Learned estimates of DFT results for real and hypothetical materials.

Task: estimate the ML-HSE result for a vacant Si site in CaMgO6Si2 (C2/c) (remark: further charges may be stable).
Answer: (0/-) CTL above the VBM 2.7 eV

Task: estimate the ML-r2SCAN with HSE06 band edges result for Se on the As site in AsBBa3O3 (P63/mmc) (remark: further charges may be stable).
Answer: (0/-) CTL above the VBM 2.4 eV

Q: What does ML-r2SCAN with HSE06 band edges give for Cl on S's site in BiIrS (P213) (remark: further charges may be stable)?
A: The (0/-) CTL above the VBM is 1.4 eV.

Task: estimate the ML-r2SCAN with HSE06 band edges result for N on the O site in GeHf3O8 (I-42m) (remark: further charges may be stable).
Answer: (0/-) CTL above the VBM 1.9 eV

Q: What does ML-r2SCAN with HSE06 band edges give for Mn on the Y site in O10Si3SrY2 (P-1) (remark: further charges may be stable)?
A: The (0/-) CTL above the VBM is 3.0 eV.

Task: estimate the ML-r2SCAN with HSE06 band edges result for F on the S site in AsBi2S6Sb (P-1) (remark: further charges may be stable).
Answer: (0/-) CTL above the VBM 1.4 eV

Q: What does ML-r2SCAN with HSE06 band edges give for interstitial O in Ga2Ge2O8Ra (C2/c) (remark: further charges may be stable)?
A: The (0/-) CTL above the VBM is 3.0 eV.

Q: What does ML-r2SCAN+rVV10 with HSE06 band edges give for Cl on the Se site in BaSe3 (P-421m) (remark: further charges may be stable)?
A: The (0/-) CTL above the VBM is 1.1 eV.

Task: estimate the ML-DD-RSH-CAM result for interstitial Mg in AlH6MgRb (Imma) (remark: further charges may be stable).
Answer: (0/-) CTL above the VBM 4.8 eV

Q: What does ML-r2SCAN with HSE06 band edges give for Sn on the Sb site in PtSbSc (F-43m) (remark: further charges may be stable)?
A: The (0/-) CTL above the VBM is 0.0 eV.

Q: What does ML-DD-RSH-CAM give for Fe on the Sb site in AsO4Sb (P21/m) (remark: further charges may be stable)?
A: The (0/-) CTL above the VBM is 2.3 eV.

Task: estimate the ML-HSE result for N on the Se site in PtSeSn (Pca21) (remark: further charges may be stable).
Answer: (0/-) CTL above the VBM 0.5 eV

Task: estimate the ML-r2SCAN with HSE06 band edges result for Si vacancy in YSi2N3 (P21/c) (remark: further charges may be stable).
Answer: (0/-) CTL above the VBM 1.1 eV

Q: What does ML-r2SCAN with HSE06 band edges give for K on the Ba site in Ba2O6Ru (P-1) (remark: further charges may be stable)?
A: The (0/-) CTL above the VBM is 0.8 eV.

Task: estimate the ML-r2SCAN+rVV10 with HSE06 band edges result for Mg on the In site in ClInS4Sb2 (C2/m) (remark: further charges may be stable).
Answer: (0/-) CTL above the VBM 0.1 eV

Task: estimate the ML-HSE result for Se on the P site in CaIn2P2 (R-3m) (remark: further charges may be stable).
Answer: (0/-) CTL above the VBM 1.0 eV